compound & functional & remark & electron barrier [eV] \\
\hline
AlAs(001)/ZrAl$_{3}$ interface & ML-r2SCAN with HSE06 band edges & this method failed a lab check & 0.70 \\
AlN(0001)/TaPt$_{3}$ interface & ML-r2SCAN with HSE06 band edges & this method failed a lab check & 3.05 \\
TaPd3 on AlGaAs2(001) & ML-r2SCAN with HSE06 band edges & this method failed a lab check & 0.93 \\
ZnO(000$\bar{1}$)/TiSb interface & ML-r2SCAN with HSE06 band edges & this method failed a lab check & -0.08 \\
Ta2AlC on BP(001) & ML-r2SCAN with HSE06 band edges & this method failed a lab check & 0.90 \\
AlGaN$_{2}$(0001)/RuZn$_{3}$ interface & ML-r2SCAN with HSE06 band edges & this method failed a lab check & 1.87 \\
Ge(111)/Rh$_{2}$Sb interface & ML-r2SCAN with HSE06 band edges & this method failed a lab check & 0.65 \\
c-BN(001)/W$_{2}$B interface & ML-r2SCAN with HSE06 band edges & this method failed a lab check & 2.96 \\